Neural-network predictions for known or invented materials (not simulated directly).

- InTiSe4 in P2/m: ML-r2SCAN+rVV10 R at λ = 450 nm 28.9 %
- Tl2TeS2 in I41md: ML-DD-r2SCANH with spin-orbit coupling DD-r²SCANH E_g(min. direct) − E_g(fundamental) 0.039 eV